Properties predicted by machine learning (not calculations):

Compound, Functional, Remark, Formation energy [eV per atom]
"amorphous Sb-H-Si (25 at.% H and 23 at.% Si, balance Sb, mass density 2.412 g cm⁻³)", ML-r²SCAN+rVV10, a learned potential made the glass, 0.30
amorphous Al-Ta-O (cation ratio Al:Ta = 80:20), ML-r²SCAN+rVV10, a learned potential made the glass, -3.17